Values estimated by a neural network (not calculations)

When the In0.25Al0.75As0.125P0.875–GaP heterointerface grown on InP(001) is calculated with ML-HSE06+SOC, the predicted bandgap of In0.25Al0.75As0.125P0.875 is 1.7 eV.

When BeCu3Te16 (Cmcm, orthorhombic) is calculated with ML-r2SCAN+rVV10, the mean imaginary part of the interband dielectric function from 800 to 2500 nm is 51.

When CoInTeS6 (P312, trigonal) (temperature: 300 K) is calculated with ML-r2SCAN+U, the heat-capacity-weighted anharmonic linewidth-to-frequency ratio in percent is 1.4.

We ran ML-r2SCAN+rVV10 on BaSb2F12 (C2/c, monoclinic) and found that its elastic modulus is 37 GPa.

We ran ML-r2SCAN meta-GGA on a neutral vacant Si site (VSi) in ordered ZrGe1.5Si0.5 (C222_1, orthorhombic) (silicon-rich environment) and found that its unrelaxed defect formation energy is 1.9 eV.

When La4BaSe3 (Pm, monoclinic) is calculated with ML-r2SCAN+rVV10, the optical reflectivity R at 550 nm is 37 %.

When NaBiBe2Br8 (R-3, rhombohedral) is calculated with ML-r2SCAN shifted to the HSE06 gap+SOC, the optical absorption coefficient for vertical transitions at a wavelength of 589 nm is 0 per μm.

When Ge2SeS (P21/m) is calculated with ML-r2SCAN+rVV10 and r2SCAN, the band strength A of the most intense IR absorption is 494 km/mol.

When Zr2Co3Pt (P6_3/mmc, hexagonal) is calculated with ML-r2SCAN meta-GGA, the asymptotic Curie temperature is 1033 K.

When Eu4ZnSi3 (Amm2, orthorhombic) is calculated with ML-r2SCAN meta-GGA, the abs((N_↑ − N_↓)/(N_↑ + N_↓)) at E_F is 59 %.

When Bi2ZnSe4 (Fd-3m, cubic) is calculated with ML-r2SCAN+rVV10 shifted to the HSE06 gap, the ideal solar cell efficiency η (thickness L = 0.5 μm, direct absorption) is 14 %.

When LuMnO3 (Pmm2, orthorhombic) is calculated with ML-r2SCAN+U, the volume magnetization μ_0M is 0.38 T.